Surrogate-model predictions

Q: What does ML-estimated HSE06 hybrid DFT give for antisite N on the O sublattice paired with a W-for-Si substitution in sinoite (Si₂N₂O) (remark: shallow levels aren't counted)?
A: The triple acceptor level (−2/−3) above Ev is 6.49 eV.